Surrogate-model predictions

- Li$_{4}$SrCaSi$_{2}$O$_{8}$(1 0 1) surface [Pbcm], from the bulk band edges: ML-r2SCAN IP 5.3 eV
- CsBeAs [P63/mmc], (10-10) surface, from the bulk band edges: ML-HSE06 IP 2.3 eV
- Y$_{2}$V$_{4}$O$_{13}$(0 1 0) surface [C222$_{1}$], from the bulk band edges: ML-r2SCAN IP 9.0 eV
- Na$_{8}$Ru$_{2}$PdO$_{10}$(0 1 0) surface [C2/m], from the bulk band edges: ML-HSE06 IP 3.9 eV
- Gd$_{6}$WO$_{12}$(0001) surface [R$\bar{3}$], from the bulk band edges: ML-r2SCAN IP 6.1 eV
- FrBr·2H$_{2}$O(0 0 1) surface [P2$_{1}$/c], from the bulk band edges: ML-r2SCAN+rVV10 IP 6.3 eV
- Fr$_{3}$In$_{2}$Cl$_{9}$(10$\bar{1}$1) surface [P6$_{3}$/mmc], from the bulk band edges: ML-HSE06 IP 7.7 eV
- Ba$_{3}$Ca$_{4}$O$_{7}$(1 1 0) surface [Immm], from the bulk band edges: ML-HSE06 IP 4.0 eV
- Sr2Sn [Pnma], (001) surface, from the bulk band edges: ML-HSE06 IP 2.6 eV
- Be$_{3}$Zn$_{2}$Cd$_{3}$S$_{8}$(1 1 1) surface [P2$_{1}$2$_{1}$2$_{1}$], from the bulk band edges: ML-HSE06 IP 6.8 eV
- Co-åkermanite (Ca$_{2}$CoSi$_{2}$O$_{7}$), (1 0 2)-oriented surface, from the bulk band edges: ML-HSE06 IP 6.0 eV
- Mg5CdO6 [C2/m], (10-1) surface, from the bulk band edges: ML-HSE06 IP 5.5 eV